Formula & Space group & Case & Functional & Remark & E$_{vac}$ − E$_{VBM}$ [eV] \\
\hline
HoAl4CoSi13O35 & P21/c & (001) surface, from the bulk band edges & ML-r²SCAN & 4f levels left out & 8.07 \\